Estimated by a model fitted to DFT

| Crystal | Theory | Remark | Work of separation [J/m²] |
|---|---|---|---|
| cubic DyH2(110) grown on cubic K2S(111) | surrogate r2SCAN+rVV10 | this method failed a lab check: work of separation | 0.41 |